Estimates from a network trained on simulations for known or invented materials (not simulated directly)

Crystal & Method & Remark & Work of separation [J/m²] \\
\hline
orthorhombic MgGeN$_2$ (100)/pyrite-type RuTe$_2$ (100) interface & ML-r2SCAN+rVV10 & this method failed a lab check & 1.19 \\
α-ZnAl2S4(100)/hexagonal BaNiO3(11-20) interface & ML-r2SCAN+rVV10 & this method failed a lab check & 1.33 \\
hexagonal Nb$_3$S$_4$ (10$\bar{1}$0)/RhSe (0001) (P6$_3$/mmc) interface & ML-r2SCAN+rVV10 & this method failed a lab check & 1.84 \\
hexagonal LaZn$_5$ (11$\bar{2}$1)/cubic La$_2$Hf$_2$O$_7$ (110) interface & ML-r2SCAN+rVV10 & this method failed a lab check & 0.91 \\
C2/m CuAl(10-1) on Fddd BaAu2P4(001) & ML-r2SCAN+rVV10 & this method failed a lab check & 2.01 \\
tetragonal Pd$_4$S (100)/cubic CoSi$_2$ (110) interface & ML-r2SCAN+rVV10 & this method failed a lab check & 4.01 \\
orthorhombic Cu$_3$Sn (100)/orthorhombic InVO$_4$ (010) interface & ML-r2SCAN+rVV10 & this method failed a lab check & 1.13 \\
P-3m1 AgScSe2(10-10) on P-3m1 Ge2Sb2Te5(0001) & ML-r2SCAN+rVV10 & this method failed a lab check & 0.30 \\
P-3m1 ZrTe2(0001) on Pnma NiSi(001) & ML-r2SCAN+rVV10 & this method failed a lab check & 0.80 \\
orthorhombic Ag$_2$SiO$_3$ (010)/cubic CuCl (110) interface & ML-r2SCAN+rVV10 & this method failed a lab check & 0.94 \\
cubic YPd$_3$ (111)/monoclinic LuNbO$_4$ (010) interface & ML-r2SCAN+rVV10 & this method failed a lab check & 1.17 \\
cubic SiC$_2$N$_4$ (110)/eulytite-type Bi$_4$Ge$_3$O$_{12}$ (110) interface & ML-r2SCAN+rVV10 & this method failed a lab check & 0.74 \\
hexagonal NiSb (0001)/trigonal MgBr$_2$ (0001) interface & ML-r2SCAN+rVV10 & this method failed a lab check & 0.33 \\
tetragonal Ba$_2$OTe (001)/cubic HfRu (110) interface & ML-r2SCAN+rVV10 & this method failed a lab check & 1.18 \\
rhombohedral PdCoO$_2$ (01$\bar{1}$2)/hexagonal TiB$_2$ (10$\bar{1}$2) interface, lattice match 3 & ML-r2SCAN+rVV10 & this method failed a lab check & 3.40 \\
antifluorite Li$_2$O (111)/orthorhombic InS (010) interface & ML-r2SCAN+rVV10 & this method failed a lab check & 0.29 \\